| crystal | functional | interfacial energy [J m⁻²] |
|---|---|---|
| Zr2Ga on InP(110) | ML-r²SCAN | -0.68 |
| LaSi2 on α-Ga2O3(0001) | ML-r²SCAN | -3.54 |